## cobalt boride CoB (Cmcm, #63), B–Co exchange defect, charge: 0
ML-r²SCAN results
E_f (close antisite pair): 4.7 eV

## zirconium vanadium phosphide ZrVP (Pnma, #62), Zr–V exchange defect, charge: 0
ML-r²SCAN results
E_f (close antisite pair): 2.4 eV

## bismuth iron oxide Bi3FeO7 (Imma, #74), Bi–Fe exchange defect, charge: 0
ML-r²SCAN results
E_f (close antisite pair): 0.0 eV

## AuSbTe (P21/c, #14), Au–Te exchange defect, charge: 0
ML-r²SCAN results
E_f (close antisite pair): 1.1 eV

## Ba3Au2Sn2 intermetallic (C2/m, #12), Au–Sn exchange defect, charge: 0
ML-r²SCAN results
E_f (close antisite pair): 0.3 eV

## TlSbS2 (P-1), Tl and Sb on each other's sites, charge: 0
ML-r²SCAN+rVV10 results
E_f (close antisite pair): 0.4 eV

## Ni11CoGa3Al4Hf (Amm2, #38), Ni–Ga exchange defect, charge: 0
ML-r²SCAN results
E_f (close antisite pair): 0.8 eV

## Ba2Ni2Al intermetallic (C2/c, #15), Ba–Al exchange defect, charge: 0
ML-r²SCAN results
E_f (close antisite pair): 2.2 eV

## actinium titanium oxide Ac6Ti4O17 (P2/c, #13), Ti–Ac exchange defect, charge: 0
ML-r²SCAN results
E_f (close antisite pair): 3.6 eV

## cobalt zinc vanadium oxide CoZn2VO6 (P-1, #2), Co–Zn exchange defect, charge: 0
ML-r²SCAN results
E_f (close antisite pair): 0.3 eV

## Li5As15Pd12 (Cmmm, #65), Pd–Li exchange defect, charge: 0
ML-r²SCAN results
E_f (close antisite pair): 0.8 eV

## Pb2SiO5 (C2/c, #15), Pb–Si exchange defect, charge: 0
ML-r²SCAN results
E_f (close antisite pair): 3.2 eV

## Hf3SiO8 (P-1, #2), Hf–Si exchange defect, charge: 0
ML-r²SCAN results
E_f (close antisite pair): 2.2 eV

## CaFe4C3 (P4/mmm), Ca and C on each other's sites, charge: 0
ML-r²SCAN results
E_f (close antisite pair): 5.6 eV

## MgCu2Pt3F18 (P42), Mg and Pt on each other's sites, charge: 0
ML-r²SCAN+U results
E_f (close antisite pair): 1.2 eV

## scandium zirconium nitride Sc12ZrN7 (R-3, #148), Sc–Zr exchange defect, charge: 0
ML-r²SCAN results
E_f (close antisite pair): 0.1 eV

## Zn9Be3Mg2C4N4 (Pbcm, #57), Mg–C exchange defect, charge: 0
ML-r²SCAN results
E_f (close antisite pair): 3.7 eV

## Hf4Ge3C (P21/m, #11), Ge–C exchange defect, charge: 0
ML-r²SCAN results
E_f (close antisite pair): 3.1 eV

## YZn6Ir intermetallic (C2/c, #15), Zn–Y exchange defect, charge: 0
ML-r²SCAN results
E_f (close antisite pair): 1.9 eV

## AgLaCr4O14 (P-1), Ag and La on each other's sites, charge: 0
ML-r²SCAN results
E_f (close antisite pair): 0.9 eV

## AgGe8Pb4Au7 (P3, #143), Au–Pb exchange defect, charge: 0
ML-r²SCAN results
E_f (close antisite pair): 0.7 eV

## ZnCu2GeS4 (I-42m, #121), Cu–Zn exchange defect, charge: 0
ML-r²SCAN results
E_f (close antisite pair): 0.2 eV

## Ti3ZnC2 (P63/mmc), Zn and Ti on each other's sites, charge: 0
ML-r²SCAN results
E_f (close antisite pair): 3.3 eV

## MoNi3 (P63/mmc), Ni and Mo on each other's sites, charge: 0
ML-r²SCAN results
E_f (close antisite pair): 1.6 eV

## Co6Pt5 intermetallic (C2/m, #12), Co–Pt exchange defect, charge: 0
ML-r²SCAN results
E_f (close antisite pair): 0.1 eV

## Li4Ga11 intermetallic (P-1, #2), Ga–Li exchange defect, charge: 0
ML-r²SCAN results
E_f (close antisite pair): 0.8 eV

## CdMn2S4 (Fd-3m), Mn and Cd on each other's sites, charge: 0
ML-r²SCAN results
E_f (close antisite pair): 0.4 eV

## BaAgIn2 (Cmcm), Ag and In on each other's sites, charge: 0
ML-r²SCAN results
E_f (close antisite pair): 0.2 eV

## Au2CrGa intermetallic (C2/m, #12), Cr–Au exchange defect, charge: 0
ML-r²SCAN results
E_f (close antisite pair): 0.8 eV

## scandium chromium aluminum carbide Sc2CrAlC (P4/mmm, #123), Sc–Cr exchange defect, charge: 0
ML-r²SCAN results
E_f (close antisite pair): 1.7 eV

## scandium platinum carbide Sc5Pt2C3 (R-3m, #166), Pt–Sc exchange defect, charge: 0
ML-r²SCAN results
E_f (close antisite pair): 3.7 eV

## MgSc11Al intermetallic (C2/m, #12), Al–Sc exchange defect, charge: 0
ML-r²SCAN results
E_f (close antisite pair): 0.4 eV